1. ordered Sr0.5Ca0.5PtZn in P-3m1, #164: ML-DFT-r2SCAN interband part of Im ε(ω) at a photon energy of 3 eV 9